Learned estimates of DFT results for real and hypothetical materials (not simulated directly)

Formula & Space group & Case & Method & Remark & Result \\
\hline
Mo₂Ba₃O₈ & C2 & As interstitial & an ML model of the study of a defect (r²SCAN, against HSE06's band edges) & further charges may be stable & E_form (mid-gap Fermi level, growth conditions favoring the defect) 2.80 eV \\
In₂AgAsSe₂ & I4̄m2 & Ag monovacancy, growth conditions giving the lowest defect formation energy & ML-r²SCAN+rVV10 with HSE06 band edges & further charges may be stable & defect formation energy with E_F halfway between the VBM and CBM 0.69 eV \\
GaLi₅S₄ & P4̄2m & F atom occupying a S lattice site & an ML model of the study of a defect (r²SCAN, against HSE06's band edges, with one trapped carrier's self-interaction removed) & further charges may be stable & E_form (mid-gap Fermi level, growth conditions favoring the defect) 1.25 eV \\
NiGeS & Pca2₁ & Cl atom occupying a S lattice site, growth conditions giving the lowest defect formation energy & ML-r²SCAN with HSE06 band edges & further charges may be stable & defect formation energy with E_F halfway between the VBM and CBM 0.64 eV \\
AlGaAs₂ & P4̄m2 & Cu atom occupying an Al lattice site & an ML model of the study of a defect (r²SCAN, against HSE06's band edges) & further charges may be stable & E_form (mid-gap Fermi level, growth conditions favoring the defect) 0.80 eV \\
Bi₃SnMn₄Sr₈S₂₀ & P2₁3 & antisite Sr on the Bi sublattice, growth conditions giving the lowest defect formation energy & ML-r²SCAN+rVV10 with HSE06 band edges & further charges may be stable & defect formation energy with E_F halfway between the VBM and CBM 0.56 eV \\
AlIrBe₂Te₄ & I4̄2m & H interstitial & an ML model of the study of a defect (r²SCAN, against HSE06's band edges) & further charges may be stable & E_form (mid-gap Fermi level, growth conditions favoring the defect) 1.38 eV \\
ScSbSe₃ & R3m & Sb interstitial, growth conditions giving the lowest defect formation energy & ML-r²SCAN+rVV10 with HSE06 band edges & further charges may be stable & defect formation energy with E_F halfway between the VBM and CBM 2.20 eV \\
AlInFe₂Te₄ & I4̄2m & antisite Al on the In sublattice, growth conditions giving the lowest defect formation energy & ML-r²SCAN+rVV10 with HSE06 band edges & further charges may be stable & defect formation energy with E_F halfway between the VBM and CBM 0.08 eV \\
BeLiN & P2₁/c & O atom occupying a N lattice site, growth conditions giving the lowest defect formation energy & ML-r²SCAN with HSE06 band edges & further charges may be stable & defect formation energy with E_F halfway between the VBM and CBM 0.12 eV \\
CdTe & F4̄3m & H interstitial & an ML model of the study of a defect (r²SCAN, against HSE06's band edges) & further charges may be stable & E_form (mid-gap Fermi level, growth conditions favoring the defect) 1.86 eV \\
CoAs3 & Im-3 & interstitial H & an ML model of the study of a defect (r²SCAN, against HSE06's band edges) & further charges may be stable & E_form (mid-gap Fermi level, growth conditions favoring the defect) 1.45 eV \\
CuAu-ordered AlCuS₂ & - & F atom occupying a S lattice site, growth conditions giving the lowest defect formation energy & ML-r²SCAN with HSE06 band edges & further charges may be stable & defect formation energy with E_F halfway between the VBM and CBM 2.22 eV \\
Li₆LaB₃O₉ & P2₁/c & Be atom occupying a B lattice site, growth conditions giving the lowest defect formation energy & ML-r²SCAN with HSE06 band edges & further charges may be stable & defect formation energy with E_F halfway between the VBM and CBM -0.02 eV \\
ScNbO4 & P2/c & interstitial Sc, in the growth that favours it most & ML-r²SCAN with HSE06 band edges & further charges may be stable & defect formation energy with E_F halfway between the VBM and CBM -0.50 eV \\
TaYO₄ & P2/c & Dy atom occupying an Y lattice site & an ML model of the study of a defect (r²SCAN, against HSE06's band edges, with one trapped carrier's self-interaction removed) & further charges may be stable & E_form (mid-gap Fermi level, growth conditions favoring the defect) -0.01 eV \\
Cu₂Ba₃Li₄Ge₂SiS₁₂ & C2 & P atom occupying a S lattice site & an ML model of the study of a defect (r²SCAN, against HSE06's band edges) & further charges may be stable & E_form (mid-gap Fermi level, growth conditions favoring the defect) 1.28 eV \\
CaY2O4 & Cmcm & interstitial H, in the growth that favours it most & ML-r²SCAN with HSE06 band edges & further charges may be stable & defect formation energy with E_F halfway between the VBM and CBM 0.17 eV \\
AlLaS₃ & Pnma & antisite Al on the La sublattice, growth conditions giving the lowest defect formation energy & ML-r²SCAN with HSE06 band edges & further charges may be stable & defect formation energy with E_F halfway between the VBM and CBM 1.44 eV \\
MoSBr & F4̄3m & H interstitial & an ML model of the study of a defect (r²SCAN+rVV10, against HSE06's band edges) & further charges may be stable & E_form (mid-gap Fermi level, growth conditions favoring the defect) 2.00 eV \\
MoIn₆O₁₂ & R3̄ & Mg atom occupying an In lattice site & an ML model of the study of a defect (r²SCAN, against HSE06's band edges) & further charges may be stable & E_form (mid-gap Fermi level, growth conditions favoring the defect) 1.28 eV \\
ZnCdSe₂ & Pmn2₁ & Zn monovacancy, growth conditions giving the lowest defect formation energy & ML-r²SCAN+rVV10 with HSE06 band edges & further charges may be stable & defect formation energy with E_F halfway between the VBM and CBM 1.22 eV \\
MnS & Fm3̄m & Mn interstitial, growth conditions giving the lowest defect formation energy & ML-r²SCAN with HSE06 band edges & further charges may be stable & defect formation energy with E_F halfway between the VBM and CBM 2.36 eV \\
Ti2BeZn4In6O18 & R-3 & interstitial In, in the growth that favours it most & ML-r²SCAN with HSE06 band edges & further charges may be stable & defect formation energy with E_F halfway between the VBM and CBM 0.08 eV \\
Mg₂Ge₃O₈ & C2/m & Cr atom occupying a Mg lattice site, growth conditions giving the lowest defect formation energy & ML-r²SCAN with HSE06 band edges & further charges may be stable & defect formation energy with E_F halfway between the VBM and CBM 0.10 eV \\
SiSeS & Cmmm & As atom occupying a Si lattice site, growth conditions giving the lowest defect formation energy & ML-r²SCAN+rVV10 with HSE06 band edges & further charges may be stable & defect formation energy with E_F halfway between the VBM and CBM 1.16 eV \\
Ti₂MgCaO₆ & R3 & Zn interstitial & an ML model of the study of a defect (r²SCAN, against HSE06's band edges) & further charges may be stable & E_form (mid-gap Fermi level, growth conditions favoring the defect) 0.05 eV \\
U₃Si₈P₁₄ & P2₁/c & P monovacancy, growth conditions giving the lowest defect formation energy & ML-r²SCAN with HSE06 band edges & further charges may be stable & defect formation energy with E_F halfway between the VBM and CBM 1.75 eV \\
Zn₂SrBaO₂Se₂ & P3m1 & Pt atom occupying a Se lattice site, growth conditions giving the lowest defect formation energy & ML-r²SCAN with HSE06 band edges & further charges may be stable & defect formation energy with E_F halfway between the VBM and CBM 2.21 eV \\
Be₄SiO₃N₂ & Cmc2₁ & antisite Si on the Be sublattice, growth conditions giving the lowest defect formation energy & ML-r²SCAN with HSE06 band edges & further charges may be stable & defect formation energy with E_F halfway between the VBM and CBM 2.77 eV \\
MoMnO₈Se₂ & P2₁/c & antisite Mn on the Mo sublattice, growth conditions giving the lowest defect formation energy & ML-r²SCAN with HSE06 band edges & further charges may be stable & defect formation energy with E_F halfway between the VBM and CBM 2.62 eV \\
Sc₂CaO₄ & Cmcm & H interstitial, growth conditions giving the lowest defect formation energy & ML-r²SCAN with HSE06 band edges & further charges may be stable & defect formation energy with E_F halfway between the VBM and CBM 0.24 eV \\